| Crystal | Space group | Functional | Refractive index at 589 nm |
|---|---|---|---|
| NbTl11P2C5F8 | C2/c | ML-r2SCAN+rVV10 shifted to the HSE06 gap | 3.21 |
| Ga2 Hf1 O5 | Cmcm | ML-r2SCAN shifted to the HSE06 gap | 1.92 |